Learned estimates of DFT results for materials that may not exist (not first-principles results).

## Pt4HfCa2Ge3 (space group P-4m2)
ML-DFT (r2SCAN) results
plasma energy ħω_p: 3.22 eV

## Sn4Rb3 (space group Immm)
ML-DFT (r2SCAN) results
plasma energy ħω_p: 2.66 eV

## Rh2Pd4Cr5Zn4Mn5 (space group Cmme)
ML-DFT (r2SCAN) results
plasma energy ħω_p: 2.56 eV

## Ir5Co10Ho6Yb12 (space group R-3m)
ML-DFT (r2SCAN) results
plasma energy ħω_p: 1.38 eV

## FeGaGe2 (space group R-3m)
ML-DFT (r2SCAN) results
plasma energy ħω_p: 3.84 eV

## Sr3Au4Ca4 (space group Immm)
ML-r2SCAN+rVV10 results
plasma energy ħω_p: 3.07 eV

## Sn6Ta2Te4As5 (space group R3m)
ML-r2SCAN+rVV10, from the Fermi surface results
⟨ħω_p⟩: 1.84 eV

## Zr2MgN (space group P-1)
ML-DFT (r2SCAN) results
plasma energy ħω_p: 2.64 eV